Estimates for ideal, clean interfaces

[surrogate r2SCAN+rVV10] orthorhombic Mo2C(111) with an orthorhombic ZrGe2(001) overlayer: work of separation = 3.08 J m-2
[surrogate r2SCAN+rVV10] rhombohedral KLaS2(10-14) with a tetragonal LaOBr(001) overlayer: work of separation = 0.25 J m-2
[surrogate r2SCAN+rVV10] Immm CsO(010) on P63mc CdS(0001)A: work of separation = 0.67 J m-2
[surrogate r2SCAN+rVV10] brownmillerite Ca2Al2O5(110) with a cubic Cu3Au(100) overlayer (remark: this method failed a lab check: work of separation): work of separation = 1.29 J m-2
[surrogate r2SCAN+rVV10] R-3m Bi2Te3(0001) on C2/m NiPS3(001): work of separation = 0.26 J m-2
[surrogate r2SCAN+rVV10] tetragonal La2O2Te(101) with an orthorhombic YSi(001) overlayer (remark: this method failed a lab check: work of separation): work of separation = 1 J m-2
[surrogate r2SCAN+rVV10] rhombohedral NaInS2(10-14) with a hexagonal NbB2(0001) overlayer (remark: this method failed a lab check: work of separation): work of separation = 2.46 J m-2
[surrogate r2SCAN+rVV10] hexagonal Hf(0001) with a hexagonal WN(10-12) overlayer: work of separation = 5.44 J m-2